| Formula | Symmetry | System | Functional | E_form [eV] |
|---|---|---|---|---|
| IrPdSO6 | No. 163 | neutral vacant Pd site, in the palladium-rich limit | ML-DFT-r2SCAN | 1.17 |
| PrAuO3 | Pbcm | neutral O vacancy, O-rich | ML-DFT-r2SCAN | 2.29 |
| YRhSi2 | Cmcm | neutral Y vacancy, Y-rich | ML-DFT-r2SCAN | 4.51 |
| MnH2V2O7 | No. 15 | neutral vacant Mn site, in the manganese-rich limit | ML-r²SCAN+U | 5.10 |
| RbBiTe | Cmcm | neutral Bi vacancy, Bi-rich | ML-r²SCAN+rVV10 | 0.64 |
| Ba10VO4(PO4)5Cl2 | Pm | neutral O vacancy, O-rich | ML-DFT-r2SCAN | 4.61 |
| BaPtSr | No. 198 | neutral vacant Ba site, in the barium-rich limit | ML-DFT-r2SCAN | 1.86 |
| HfCu4Te4 | No. 215 | neutral vacant Cu site, in the copper-rich limit | ML-DFT-r2SCAN | 0.19 |